- Ti2MnNiO6 [P21/c]: ML-r²SCAN+U and HSE06 ion-clamped dielectric constant 5.28
- MnVSiO$_4$ [No. 74]: ML-r²SCAN+U hole effective mass 5.1 m0
- Cr5Si2Ge3Se9S6 [R-3]: ML-r²SCAN ion-clamped dielectric constant 9.0
- Ba$_2$GeSe$_2$S$_2$(1 2 $\bar{1}$) surface [No. 11]: ML-r²SCAN IP 4.81 eV
- β-PbF$_2$(110) on a cubic RbCl(100) substrate: ML-r²SCAN+rVV10 with HSE06 band edges hole barrier from PbF$_2$ into RbCl 0.15 eV
- ErZn12 on Si(110): ML-r²SCAN with HSE06 band edges (remark: this method failed a lab check; 4f levels left out) n-type barrier height 0.52 eV
- amorphous SiO$_2$/HfO$_2$ gate stack with 75% P–25% Rb oxide dipole layer: ML-r²SCAN (remark: a learned potential made the glass; this method failed a lab check; the HfO2 is largely crystalline) ΔVt -0.977 V
- Li4CdGa2 [R-3m]: ML-r²SCAN plasma frequency ω$_p$ 5.70 eV
- amorphous silicon calcium oxynitride (Ca/(Si+Ca) = 0.11, N/(N+O) = 0.55): ML-r²SCAN+rVV10 (remark: a learned potential made the glass) formation energy per atom (E$_{form}$) -1.90 eV per atom
- FrLu$_2$I$_2$Br$_5$ [No. 1]: ML-r²SCAN+rVV10 (remark: without LO-TO splitting) highest optical phonon frequency at Γ 197 cm-1
- GaSb$_{0.3125}$As$_{0.6875}$/GaSb$_{0.5}$As$_{0.5}$ heterojunction on a (110) InP substrate: ML-HSE06 + spin-orbit coupling (remark: this method failed a lab check) hole barrier from GaAs$_{0.6875}$Sb$_{0.3125}$ into GaAs$_{0.5}$Sb$_{0.5}$ -0.05 eV
- Hg$_3$ZnS$_4$ (mercury zinc sulfide) [No. 121], (1 1 0) facet: ML-r²SCAN surface energy γ 0.29 J/m2
- Ta$_2$GaGeC(0 0 1) surface [No. 11]: ML-r²SCAN WF 4.59 eV
- Ag-Au-In compound Ag$_7$Au$_{11}$In$_2$ [No. 164]: ML-r²SCAN E$_{form}$ -0.09 eV per atom
- Ba$_5$P$_3$F [No. 140]: ML-r²SCAN (remark: without LO-TO splitting) highest optical phonon frequency at Γ 299 cm-1
- ZrVGe$_2$ (zirconium vanadium germanide) [No. 58], (1 1 0) facet: ML-RPBE O adsorption energy (RPBE) -1.41 eV
- Zr$_{25}$Te$_{48}$ (zirconium telluride) [No. 10], Va$_\text{Zr}^{×}$, Zr-rich limit: ML-r²SCAN+rVV10 ΔE$_f$ 1.76 eV
- Fr$_2$VSe$_2$Te [No. 12]: ML-r²SCAN+rVV10 hole effective mass 6.1 m0
- Al$_{0.6}$Ti$_{0.4}$O$_{1.46}$N$_{0.16}$ in contact with 4H-SiC: ML-r²SCAN with hybrid band edges (remark: a learned potential made the glass; this method failed a lab check) electron barrier from 4H-SiC into Al$_{0.6}$Ti$_{0.4}$O$_{1.46}$N$_{0.16}$ -0.05 eV
- Zr$_7$Ta$_8$ZnC$_{16}$ (zirconium tantalum zinc carbide) [No. 2]: ML-r²SCAN plasma frequency ω$_p$ 4.67 eV
- β-Ga$_{0.5}$Al$_{1.5}$O$_3$/β-AlGa$_{0.75}$In$_{0.25}$O$_3$ heterojunction on a (001) β-Al$_{1.5}$Ga$_{0.5}$O$_3$ substrate: an ML model of a dielectric-dependent hybrid + spin-orbit coupling (remark: this method failed a lab check) electron barrier from β-Al$_{1.5}$Ga$_{0.5}$O$_3$ into β-AlIn$_{0.25}$Ga$_{0.75}$O$_3$ -0.91 eV
- Ca-Ir-In compound Ca$_4$IrIn [No. 2]: ML-r²SCAN plasma frequency ω$_p$ 2.11 eV
- FrRb(O2)2 [C2/m], interstitial O, in the growth that favours it most: ML-r²SCAN with HSE06 band edges (remark: further charges may be stable) formation energy for E$_F$ in the middle of the band gap 1.12 eV
- Ba$_2$CoScO$_6$ (barium cobalt scandium oxide) [No. 139]: ML-HSE06 estimated bandgap energy 1.22 eV
- a-La$_{0.82}$Y$_{0.15}$Ti$_{0.03}$O$_{1.51}$: ML-r²SCAN (remark: a learned potential made the glass) dielectric constant κ (static) 25.2
- Y$_4$Co$_{17}$B$_3$ (yttrium cobalt boride) [No. 65], (0 1 0) facet: ML-r²SCAN surface energy γ 2.03 J/m2
- SrHfS3 [P21/m], (10-1) surface, from the bulk band edges: ML-r²SCAN IP 5.30 eV
- SrCuCrF$_6$ (strontium copper chromium fluoride) [No. 2], (1 1 1) facet, from the bulk band edges: ML-HSE06 IP 6.18 eV
- Na$_5$Ge$_3$ (sodium germanide) [No. 8]: ML-r²SCAN E$_{form}$ -0.15 eV per atom
- V$_4$Cr$_2$GeTe$_9$ [No. 12]: ML-HSE06 estimated bandgap energy 0.00 eV
- CdTa$_2$O$_6$ (cadmium tantalum oxide) [No. 60], (0 1 0) facet: ML-r²SCAN IP 7.77 eV
- Ta$_4$Mn$_9$Nb$_3$C$_{18}$N$_6$ [No. 49]: ML-r²SCAN modulus of elasticity in shear 175 GPa